At the ML-DFT (r2SCAN) level, amorphous SiO2/HfO2 with a mixed-oxide dipole layer (50% Ce, 50% Be) (remark: a learned potential made the glass; this method failed a lab check; the HfO2 is largely crystalline) shows a threshold shift of -0.32 V.
According to ML-DFT (r2SCAN), amorphous SiO2/HfO2 with a mixed-oxide dipole layer (50% Hg, 50% Rb) (remark: a learned potential made the glass; this method failed a lab check; the HfO2 is largely crystalline) has a threshold shift of -1.55 V.
At the ML-DFT (r2SCAN) level, an amorphous SiO2–HfO2 dielectric stack whose scandium oxide interlayer contains 3.6×10¹⁴ cations per square centimetre (remark: a learned potential made the glass; this method failed a lab check; the HfO2 is largely crystalline) shows a threshold shift of -0.12 V.
According to ML-DFT (r2SCAN), amorphous SiO2/HfO2 with a mixed-oxide dipole layer (75% Ca, 25% C) (remark: a learned potential made the glass; this method failed a lab check; the HfO2 is largely crystalline) has a threshold shift of -0.81 V.
According to ML-DFT (r2SCAN), amorphous SiO2/HfO2 with a mixed-oxide dipole layer (75% Li, 25% Te) (remark: a learned potential made the glass; this method failed a lab check; the HfO2 is largely crystalline) has a threshold shift of -0.94 V.
According to ML-DFT (r2SCAN), amorphous SiO2/HfO2 with a mixed-oxide dipole layer (75% La, 25% Sn) (remark: a learned potential made the glass; this method failed a lab check; the HfO2 is largely crystalline) has a threshold shift of -0.53 V.
According to ML-DFT (r2SCAN), amorphous SiO2/HfO2 with a mixed-oxide dipole layer (50% W, 50% Yb) (remark: a learned potential made the glass; this method failed a lab check; the HfO2 is largely crystalline) has a threshold shift of -0.10 V.
According to ML-DFT (r2SCAN), amorphous SiO2/HfO2 with a mixed-oxide dipole layer (75% Gd, 25% B) (remark: a learned potential made the glass; this method failed a lab check; the HfO2 is largely crystalline) has a threshold shift of -0.36 V.
According to ML-DFT (r2SCAN), amorphous SiO2/HfO2 with a mixed-oxide dipole layer (75% Ta, 25% P) (remark: a learned potential made the glass; this method failed a lab check; the HfO2 is largely crystalline) has a threshold shift of -0.31 V.
At the ML-DFT (r2SCAN) level, amorphous SiO2/HfO2 with an oxide layer of 75% Ti and 25% Ag (remark: a learned potential made the glass; this method failed a lab check; the HfO2 is largely crystalline) shows a threshold shift of -0.38 V.
At the ML-DFT (r2SCAN) level, amorphous SiO2/HfO2 with an oxide layer of 75% Po and 25% Dy (remark: a learned potential made the glass; this method failed a lab check; the HfO2 is largely crystalline) shows a threshold shift of -0.79 V.
At the ML-DFT (r2SCAN) level, amorphous SiO2/HfO2 with a mixed-oxide dipole layer (75% Ga, 25% B) (remark: a learned potential made the glass; this method failed a lab check; the HfO2 is largely crystalline) shows a threshold shift of 0.10 V.
According to ML-DFT (r2SCAN), amorphous SiO2/HfO2 with an oxide layer of 75% Sn and 25% Pr (remark: a learned potential made the glass; this method failed a lab check; the HfO2 is largely crystalline) has a threshold shift of -0.18 V.
At the ML-DFT (r2SCAN) level, amorphous SiO2/HfO2 with a mixed-oxide dipole layer (50% C, 50% P) (remark: a learned potential made the glass; this method failed a lab check; the HfO2 is largely crystalline) shows a threshold shift of -0.58 V.
At the ML-DFT (r2SCAN) level, amorphous SiO2/HfO2 with a mixed-oxide dipole layer (75% Ce, 25% Dy) (remark: a learned potential made the glass; this method failed a lab check; the HfO2 is largely crystalline) shows a threshold shift of -0.46 V.
According to ML-DFT (r2SCAN), amorphous SiO2/HfO2 with a mixed-oxide dipole layer (50% Ga, 50% Gd) (remark: a learned potential made the glass; this method failed a lab check; the HfO2 is largely crystalline) has a threshold shift of -0.21 V.
According to ML-DFT (r2SCAN), amorphous SiO2/HfO2 with a mixed-oxide dipole layer (75% V, 25% Ag) (remark: a learned potential made the glass; this method failed a lab check; the HfO2 is largely crystalline) has a threshold shift of -0.43 V.
At the ML-DFT (r2SCAN) level, amorphous SiO2/HfO2 with a mixed-oxide dipole layer (75% Cs, 25% Lu) (remark: a learned potential made the glass; this method failed a lab check; the HfO2 is largely crystalline) shows a threshold shift of -1.74 V.
According to ML-DFT (r2SCAN), amorphous SiO2/HfO2 with a mixed-oxide dipole layer (50% Sc, 50% W) (remark: a learned potential made the glass; this method failed a lab check; the HfO2 is largely crystalline) has a threshold shift of -0.14 V.
At the ML-DFT (r2SCAN) level, amorphous SiO2/HfO2 with a mixed-oxide dipole layer (75% Pr, 25% Gd) (remark: a learned potential made the glass; this method failed a lab check; the HfO2 is largely crystalline) shows a threshold shift of -0.58 V.
At the ML-DFT (r2SCAN) level, amorphous SiO2/HfO2 with a mixed-oxide dipole layer (50% Ag, 50% Zr) (remark: a learned potential made the glass; this method failed a lab check; the HfO2 is largely crystalline) shows a threshold shift of -0.68 V.
At the ML-DFT (r2SCAN) level, amorphous SiO2/HfO2 with a mixed-oxide dipole layer (50% La, 50% Ti) (remark: a learned potential made the glass; this method failed a lab check; the HfO2 is largely crystalline) shows a threshold shift of -0.35 V.
According to ML-DFT (r2SCAN), amorphous SiO2/HfO2 with a mixed-oxide dipole layer (75% Na, 25% V) (remark: a learned potential made the glass; this method failed a lab check; the HfO2 is largely crystalline) has a threshold shift of -1.34 V.
According to ML-DFT (r2SCAN), amorphous SiO2/HfO2 with a mixed-oxide dipole layer (75% Lu, 25% Mo) (remark: a learned potential made the glass; this method failed a lab check; the HfO2 is largely crystalline) has a threshold shift of -0.15 V.